Approximate values from a learned model for known or invented materials (not simulated directly).

magnesium niobium nitride (MgNb<sub>2</sub>N<sub>4</sub>) [Fd-3m], (310) facet, from the bulk band edges | ML-HSE | ionization energy 5.3 eV
FeLa2S4 [C2/m], (001) surface, from the bulk band edges | ML-r²SCAN | ionization energy 4.8 eV